{"compound": "CsK5F6", "space_group": "C2/m", "method": "ML-r2SCAN", "hole mass [m_e]": 7.6}
{"compound": "ZrSi2N4", "space_group": "I-4", "method": "ML-r2SCAN", "mean electron effective mass [electron masses]": 1.34}